Q: What does ML-DFT-r2SCAN give for Nd2Ta2O7F2 (space group C2/m)?
A: The isotopically pure average lattice thermal conductivity at 300 K (r2SCAN, BTE) is 5.8 W/(m·K).

Task: estimate the ML-r²SCAN+rVV10 result for LiGaCl4 (space group I-4) (at 300 K).
Answer: lattice thermal conductivity κl in the absence of isotopic disorder 1.06 W/(m·K)

Q: What does ML-DFT-r2SCAN give for Na4CdP2 (space group Cc) (at 300 K)?
A: The lattice thermal conductivity κl in the absence of isotopic disorder is 0.94 W/(m·K).

Task: estimate the ML-r²SCAN+U result for Na5Mg3Sb2O10 (space group P1) (at 300 K).
Answer: lattice thermal conductivity κl in the absence of isotopic disorder 4.0 W/(m·K)